Estimates, from a fitted model

# ML-estimated static dielectric constant; ML-estimated highest zone-centre phonon frequency [cm-1]; ML-estimated hardness [GPa]; ML-estimated coefficient of thermal expansion [×10⁻⁶ K⁻¹]; ML-estimated bulk modulus [GPa]
Tl2CoBr4 [P4/mmm] = 11.3, 204, 0.55, 28, 15.3
K3SrSm3AlF17 = 8.4, 543, 2.45, 21, 57
Bi0.3Yb0.7VO4 = 17.7, 935, 7.0, 5.6, 121
MnTeMoS6 = 14.1, 463, 1.96, 17, 28.5
BeFeGeO4(OH) [P21/c] = 10.4, 1896, 8.3, 7.7, 122
MnCl = 8.1, 264, 1.45, 26, 25.6